# Surrogate-model predictions

[ML-r2SCAN with HSE06 band edges] VIr₃/CdSe (0001) (remark: this method failed a lab check): Schottky barrier to the conduction band = -0.31 eV